compound & symmetry & theory & result \\
\hline
Hf3Ge & P42/n & ML-r2SCAN & average linear thermal expansion coefficient at 300 K 7.8 ppm/°C \\
Ba9Ac2Ti7O26 & P42bc & ML-r²SCAN, quasi-harmonic to first order & direction-averaged linear expansion coefficient α$_{L}$(300 K) computed with the r2SCAN functional 10.7 ppm/°C \\
Ti$_{7}$TaN$_{8}$ & P-43m, cubic & ML-r2SCAN & average linear thermal expansion coefficient at 300 K 7.2 ppm/°C \\
SrGaBO$_{4}$ & R3, rhombohedral & ML-r²SCAN, quasi-harmonic to first order & direction-averaged linear expansion coefficient α$_{L}$(300 K) computed with the r2SCAN functional 4.7 ppm/°C \\
MgBeSe$_{2}$ & P-1, triclinic & ML-r2SCAN & average linear thermal expansion coefficient at 300 K 9.1 ppm/°C \\
Zr$_{6}$MnFe$_{4}$Co$_{3}$Ir$_{5}$ & P-6, hexagonal & ML-r²SCAN, quasi-harmonic to first order & direction-averaged linear expansion coefficient α$_{L}$(300 K) computed with the r2SCAN functional 8.5 ppm/°C \\
La$_{4}$Sc$_{3}$CoAs$_{8}$Pd$_{4}$ & I-4m2, tetragonal & ML-r²SCAN, quasi-harmonic to first order & direction-averaged linear expansion coefficient α$_{L}$(300 K) computed with the r2SCAN functional 12.2 ppm/°C \\
Mo2Al2C & P63/mmc & ML-r2SCAN & average linear thermal expansion coefficient at 300 K 7.1 ppm/°C \\
Mo$_{2}$Ge & Pnma, orthorhombic & ML-r²SCAN, quasi-harmonic to first order & direction-averaged linear expansion coefficient α$_{L}$(300 K) computed with the r2SCAN functional 7.6 ppm/°C \\
MgV2C2 & Immm & ML-r²SCAN, quasi-harmonic to first order & direction-averaged linear expansion coefficient α$_{L}$(300 K) computed with the r2SCAN functional 6.5 ppm/°C \\
Cd$_{4}$Te$_{3}$S & R3m, rhombohedral & ML-r2SCAN & average linear thermal expansion coefficient at 300 K 5.0 ppm/°C \\
LaHf$_{3}$As$_{4}$ & R-3m, rhombohedral & ML-r²SCAN, quasi-harmonic to first order & direction-averaged linear expansion coefficient α$_{L}$(300 K) computed with the r2SCAN functional 9.2 ppm/°C \\